At the ML-r²SCAN+U and HSE06 level, Ba14Sr7Mn12Se45 (C2/c) shows an electronic permittivity of 7.88.
At the ML-r²SCAN+rVV10 with HSE06 band edges level, the As_Se defect in Sr2Ge2Se6 (P21/c) (remark: further charges may be stable) shows a transition level above valence band (+1/0) of 0.76 eV.
According to ML-HSE06, Cu3BaTi4O12 (Im-3) has an electronic permittivity of 5.97.
At the ML-r2SCAN level, Pt3Te2 (P-3m1) shows a shear modulus of 25.8 GPa.
At the ML-r²SCAN+rVV10 level, the monolayer WSi2N4/ruthenium aluminide (110) interface shows a unrelaxed work of separation of 0.41 J/m².
According to ML-r²SCAN+rVV10, Cs2BaSiO4 (Cmce) has a formation energy of -2.69 eV/atom.
At the ML-r2SCAN level, the neutral V_Pt defect in Ni3Pt4Sb (I4/mmm) (at the Pt-rich extreme) shows a formation energy of 0.99 eV.
At the ML-r²SCAN with HSE06 band edges level, the AlGaN2(000-1)/HfNi2Si2 interface (remark: this method failed a lab check) shows an electron barrier of 1.05 eV.